ML-r2SCAN+rVV10 predicts that the V(110)–NaF(110) (rock salt type) interface (remark: this method failed a lab check) has a separation work of 1.00 J m-2.

ML-r2SCAN+rVV10 with HSE06 band edges predicts that the monoclinic ZrO2(110)/tetragonal CuInSe2(103) heterointerface has a valence band offset of ZrO2 with respect to CuInSe2 of -2.83 eV.

ML-r2SCAN+rVV10 gives hexagonal Nd(0001) covered by hexagonal NbAu2(10-11) (remark: this method failed a lab check) an ideal work of separation (W_sep) of 3.12 J m-2.

ML-r2SCAN+rVV10 predicts that non-crystalline Si0.68Hf0.32O1.43N0.38 (remark: a learned potential made the glass) has a dens. of 4.67 g/cc.

ML-r2SCAN+rVV10 predicts that Y2Ho3Co6Si6C2 (Cmmm, orthorhombic) has a compression modulus of 145 GPa.

ML-r2SCAN meta-GGA gives Li2In3SbO8 (P4_332, cubic) a ΔEf of -1.87 eV atom⁻¹.

ML-r2SCAN meta-GGA predicts that ZrCu4Si2 (P4_2/mnm, tetragonal) has a plasma energy of 3.90 eV.

ML-r2SCAN meta-GGA gives W3Pd (P4/nmm, tetragonal) a rigidity modulus of 119 GPa.

an ML model of a dielectric-dependent hybrid + SOC predicts that the SrZr0.5Hf0.5O3/AgTaO3 heterojunction, strained to KNbO3 (001) (remark: this method failed a lab check) has a valence band offset of SrZr0.5Hf0.5O3 with respect to AgTaO3 of -1.01 eV.

ML-r2SCAN+rVV10 gives TlCl4 (C2/m, monoclinic) a compression modulus of 12.8 GPa.

ML-HSE06 hybrid DFT predicts that Mg3Mn4In2Te4S2 (R-3m, rhombohedral) has an estimated bandgap of 1.05 eV.

ML-r2SCAN meta-GGA predicts that Nb3Bi13H4 (Pmma, orthorhombic) has a compression modulus of 30.8 GPa.

ML-RPBE predicts that the (001) surface of MgSiN2 (I-42d) has an energy of hydrogen adsorption with the revised Perdew–Burke–Ernzerhof (RPBE) functional of -0.58 eV.

ML-r2SCAN meta-GGA predicts that a neutral O-site vacancy in SiSn2O6 (Pnnm, orthorhombic) (oxygen chemical potential at its upper limit) has a ΔEf of 4.34 eV.

ML-r2SCAN meta-GGA predicts that Hf3PtGe4As4 (P4mm, tetragonal) has a compression modulus of 124 GPa.

ML-r2SCAN+rVV10 predicts that bilayer CuTe2Re (remark: this method failed a lab check) has a work of adhesion (Wad) of 0.368 J m-2.

ML-r2SCAN with HSE06's shift gives non-crystalline S47As18Se25Te10 (remark: a learned potential made the glass; this method failed a lab check) an estimated Tauc band gap of 1.46 eV.

ML-r2SCAN meta-GGA gives SrPdBO6 (P312, trigonal) a compression modulus of 106 GPa.

ML-r2SCAN+rVV10 with HSE06 band edges predicts that Cu(001) on YF3(001) (β-YF3 structure) has an n-type Schottky barrier height of 4.21 eV.

ML-r2SCAN+rVV10 with HSE06 band edges predicts that R-3m Sb2Te3(0001) on I-42d ZnSnAs2(100) has a valence band offset of Sb2Te3 with respect to ZnSnAs2 of -0.11 eV.

ML-r2SCAN+rVV10 gives a single Ca ↔ Tl site swap in Ca3Tl2P4 (C2, monoclinic) (charge: 0) a total energy change on exchanging the positions of two nearby atoms of 1.39 eV.

ML-r2SCAN meta-GGA predicts that Ba5S24F8 (P-3, trigonal) has an estimated bandgap of 2.33 eV.

ML-HSE06 on a learned potential's paths predicts that Se diffusion via vacancies in RbPSe3 (P3_121, trigonal) (ion charge: -2, path: the easiest) has a migration energy ΔEm of 0.58 eV.

ML-r2SCAN meta-GGA gives a neutral Mn vacancy in Dy3MnSi5 (Fdd2) (Mn-rich) a ΔEf of 0.64 eV.

ML-HSE06 + SOC gives InAs0.4375P0.5625/In0.75Ga0.25P0.0625Sb0.9375 on InAs0.5Sb0.5(001) (remark: this method failed a lab check) a valence band offset of InAs0.4375P0.5625 with respect to In0.75Ga0.25P0.0625Sb0.9375 of -0.52 eV.

ML-HSE06 + SOC predicts that the In0.25Ga0.75As0.3125Sb0.6875/InAs0.4375P0.5625 heterojunction, strained to InAs (001) (remark: this method failed a lab check) has a valence band offset of In0.25Ga0.75As0.3125Sb0.6875 with respect to InAs0.4375P0.5625 of 0.61 eV.

ML-HSE06 hybrid DFT predicts that InPd2Te (P6_3/mmc, hexagonal) has an estimated bandgap of 0.00 eV.

ML-r2SCAN, quasi-harmonic to first order predicts that Cr7Ir15RuO54 (C222_1, orthorhombic) has a r2SCAN-calculated average linear thermal expansivity at T = 300 K of 4.4 ×10⁻⁶ K⁻¹.

ML-DD-RSH-CAM predicts that an O-site vacancy in BeSeO3 (P2_1/m, monoclinic) (remark: further charges may be stable) has a (+1/0) level relative to the valence band maximum of 3.03 eV.

ML-r2SCAN meta-GGA gives a (100)-oriented Sc3TiO6 surface (P2_1/m, monoclinic) an ionisation energy of 2.99 eV.

an ML model of a dielectric-dependent hybrid + SOC gives the β-AlGaO3/β-Al0.5In0.5GaO3 heterojunction, strained to β-Ga2O3 (−201) (remark: this method failed a lab check) a valence band offset of β-AlGaO3 with respect to β-Al0.5In0.5GaO3 of -0.58 eV.

ML-r2SCAN meta-GGA predicts that HfCr2Pd4PtAu2 (Cmmm, orthorhombic) has a plasma energy of 3.19 eV.